* Cs15Ir9O14F28 (space group P-3m1), (10-12) surface: ML-r²SCAN E_surf 0.23 J/m²
* melt-quenched amorphous SiBBiOxNy (Si:B:Bi = 63:20:17, O:N = 49:51): ML-r²SCAN (remark: a learned potential made the glass) dielectric constant κ (static) 8.3
* Ag2Te4O11 (space group P-1): ML-r²SCANh formation energy -0.85 eV atom⁻¹
* Sr-Ni compound Sr₂Ni (space group C2/m, #12): ML-r²SCAN formation energy 0.03 eV atom⁻¹